Estimated by a model fitted to DFT

bulk hexagonal BN, nearest-neighbor pair of an extra, interstitial K atom and S on the N site; ML-predicted HSE06; binding energy (positive if they attract) (S_N(0) + K_i(+1) → S_N–K_i(+1)) 0.39 eV
wurtzite GaN, single Ga vacancy next to a single N interstitial; estimated HSE06; fixed-charge binding energy (q = -1) 3.82 eV
quartz (SiO2) [P3221], Mg on the Si sublattice paired with an interstitial O atom at nearest-neighbour distance; ML-estimated HSE06; binding energy with the Fermi level at the conduction band's bottom -2.44 eV
HfO2 [Pca21], first-neighbour pair formed by Sc occupying one Hf site and the Lu_Hf substitutional defect; ML-estimated HSE06; binding energy for Lu_Hf(0) + Sc_Hf(+1) → Lu_Hf–Sc_Hf(+1) 0.85 eV
alpha-Al2O3 [R-3c], Zr substituting for Al directly beside the Cd_Al substitutional defect; ML-estimated HSE06; neutral binding energy 5.81 eV
germanium, complex of a single Zn atom replacing Ge and Te occupying one Ge site at nearest-neighbour separation; ML-predicted HSE06; binding energy (positive if they attract) (Te_Ge(+2) + Zn_Ge(-2) → Te_Ge–Zn_Ge(0)) 1.45 eV
zinc-blende GaSb, nearest-neighbor pair of Zr substituting for Ga and Si replacing a Sb atom; ML-HSE06; complex binding energy with E_F at the valence band's top 0.36 eV
ZB GaAs, Se_As substitutional defect directly beside Sr on the Ga sublattice; ML-HSE06; binding energy (positive if they attract) (Fermi level at mid-gap) 0.69 eV
tetragonal rutile SnO2, Ba replacing a Sn atom next to a F atom occupying an O site; surrogate HSE06; defect-pair binding energy for Ba_Sn(-2) + F_O(+1) → Ba_Sn–F_O(-1) 1.59 eV
β-Ga2O3, extra O atom between lattice sites and As occupying one O site on neighbouring sites; surrogate HSE06; binding energy (positive if they attract) (between neutral defects) 1.18 eV
CuAu-I ordered InGaAs2 [P-4m2], nearest-neighbour configuration of the Cl_As substitutional defect and one Be atom in place of a host Ga atom, an ordered alloy; ML-estimated HSE06; binding energy for Be_Ga(-1) + Cl_As(+2) → Be_Ga–Cl_As(+1) 0.86 eV
baddeleyite (ZrO2), nearest-neighbour configuration of K on the Zr sublattice and the Cl-on-O substitution; ML-estimated HSE06; defect-pair binding energy for Cl_O(+1) + K_Zr(-1) → Cl_O–K_Zr(0) 1.24 eV
wurtzite AlN [P63mc], N_Al-W_Al complex; ML-predicted HSE06; defect-pair binding energy for N_Al(-1) + W_Al(+1) → N_Al–W_Al(0) 2.43 eV
bixbyite In2O3, W on In's site next to interstitial Li; ML-HSE06; reaction energy gain for W_In(+3) + Li_i(+1) → W_In–Li_i(+4) -0.97 eV
zinc-blende BAs, O on As's site next to P on As's site; ML-HSE06; binding energy at E_F = mid-gap 0.26 eV
wurtzite ZnO, Sn_Zn-Li_i complex; surrogate HSE06; neutral complex dissociation energy 0.06 eV
bulk 2H-MoS2, Ni at a site normally held by Mo directly beside an extra Na atom between lattice sites; ML-HSE06; binding energy (positive if they attract) (between neutral defects) 1.46 eV
InGaZnO4 [P2/m], Si_O-Sn_In pair, an ordered alloy; ML-estimated HSE06; binding energy (attraction positive) for Si_O(+2) + Sn_In(+1) → Si_O–Sn_In(+3) -0.46 eV
cubic Sc2O3 [Ia-3], Te_O-Na_i pair; ML-HSE06; binding energy (positive if they attract) (between neutral defects) 0.48 eV
wurtzite BeO, In on Be's site next to Na on Be's site; ML-estimated HSE06; binding energy, neutral complex from neutral partners 7.25 eV
Si, complex of a substitutional As impurity and a vanadium interstitial defect; ML-predicted HSE06; association energy (neutral defects, > 0 is attractive) 0.49 eV
quartz-type GeO2, 1NN complex of the Ca-on-Ge substitution with one S atom in place of a host O atom; ML-predicted HSE06; binding energy for E_F pinned at the conduction band's bottom 0.48 eV
bixbyite Y2O3, Se_O-F_i complex; estimated HSE06; binding energy (positive if they attract) (Se_O(0) + F_i(-1) → Se_O–F_i(-1)) 0.38 eV
4H-SiC [P63mc], Si_C-Te_C pair; surrogate HSE06; binding energy of the 0 complex 0.03 eV